# Properties predicted by machine learning for possibly hypothetical materials (not calculations)

CoAl (100) contact on AgAlTe₂ (103), lattice match 2 by ML-r2SCAN+rVV10 with HSE06 band edges (remark: this method failed a lab check) → E_c − E_F at the interface 1.30 eV